Estimates, from a fitted model

compound | ML-estimated fundamental band gap [electron volts]
Ba₃S₁₆Sb₄Y₂ = 2.11
InO₆TaZr = 4.31
Ba2YNbS6 = 1.49
Cs₀.₁K₁.₉PtC₄I₂N₄ = 3.26
CaN₁₂Nb₂Sr₁₀Zr = 2.05
CdCo₃Nd₃S₁₀ = 0.83
Fe6Mo2O15 = 2.02
ZnIn₂Se₃.₆Te₀.₄ = 1.78
CrP₀.₇As₀.₃S = 0.56
CdGaPSe = 2.00
Br₄FePt (space group P4̄2c, No. 112) = 2.19
Ba₃BrO₁₀V₃ = 2.88
Cu₀.₃Ag₀.₇P₂ (space group P2₁/c, No. 14) = 1.33
Gd₂PtS₂Te₂ = 0.66
Co₂O₃Se₂Sr₂ (space group I4/mmm, No. 139) = 1.11
Tl₂Ge₀.₉₉Si₀.₀₁Te₃ = 0.41